BaSr₃Ga₄O₁₀(100) surface [Ama2, #40]
functional: ML-r2SCAN
ionization potential: 4.83 eV

ZnIn₄P₄S(01-12) surface [R3m, #160]
functional: ML-r2SCAN
ionization potential: 5.41 eV

La2HgTiO6 [P21/c], (111) surface
functional: ML-PBEsol
ionization potential: 5.82 eV

MgMo₂N₂Se₂(0001) surface [P-3m1, #164]
functional: ML-r2SCAN
ionization potential: 5.06 eV

LaBi₇S₁₂(100) surface [P2₁/m, #11]
functional: ML-r2SCAN
ionization potential: 5.53 eV

Li₂PtS₂(110) surface [Immm, #71]
functional: ML-r2SCAN
ionization potential: 4.73 eV

Ti₂CrPb₃O₁₁(10-11) surface [P6₃mc, #186]
functional: ML-r2SCAN
ionization potential: 6.11 eV

zinc germanate(011) surface [Imma, #74]
functional: ML-r2SCAN
ionization potential: 5.52 eV